crystal; symmetry; system; functional; remark; result
Mo2Sn; Fm-3m; -; ML-GGA-PBEsol; -; bulk modulus 179 GPa
PdGaAs; Pbca; (001)-oriented surface; ML-r²SCAN+rVV10; -; surface energy 1.0 J/m2
Ba2InPaO6; R-3; Ag on Ba's site; an ML model of the study of a defect (r²SCAN, against HSE06's band edges); further charges may be stable; defect's formation energy in mid-gap, under the growth that favours it 0.7 eV
PdTe2/single-layer MoSSe (S side down) junction; -; -; ML-r²SCAN+rVV10 with HSE06 band edges; this method failed a lab check; electron barrier 0.5 eV
Dy2PdGe6; Cmce; (131) surface; ML-r²SCAN; -; surface energy 1.1 J/m2
tetragonal Nb5Te4(100)/trigonal Nd2O2S(0001); -; -; ML-r²SCAN+rVV10 with HSE06 band edges; "this method failed a lab check; 4f levels left out"; electron barrier 1.5 eV
Na3Lu2ThRh2F21; P1; -; ML-HSE; -; estimated band gap 2.3 eV
Ag3TaTe4; P-43m; H_i defect; ML-DD-RSH-CAM; further charges may be stable; transition level above valence band (+1/0) 0.7 eV
amorphous Sb52Mg24Ga17Ge7 oxide; -; -; ML-r²SCAN+rVV10; a learned potential made the glass; Young's modulus 104 GPa
Sc2MgGa4Al3; P-4m2; -; ML-r²SCAN; -; plasma frequency 4.1 eV
LuTa2AlO8; P-1; -; ML-r²SCAN; -; electronic permittivity by r2SCAN 4.4
Eu3BiO; Pm-3m; (110)-oriented surface; ML-r²SCAN+rVV10; -; work function 2.3 eV
Y6MgV6P6; P4mm; (102) surface; ML-r²SCAN; -; surface energy 1.5 J/m2
In0.5625Al0.4375P/In0.4375Ga0.5625As, strained to In0.8125Ga0.1875P (001); -; -; ML-HSE06 + spin-orbit coupling; this method failed a lab check; electron barrier from the first layer into the second -0.6 eV
zircon-type HfSiO4; -; Pd_i defect; an ML model of the study of a defect (r²SCAN, against HSE06's band edges); further charges may be stable; defect's formation energy in mid-gap, under the growth that favours it 5.8 eV
Al0.625Ga0.375As0.375Sb0.625/In0.625Ga0.375As0.875Sb0.125, strained to InP (001); -; -; ML-HSE06 + spin-orbit coupling; this method failed a lab check; hole barrier from the first layer into the second 0.1 eV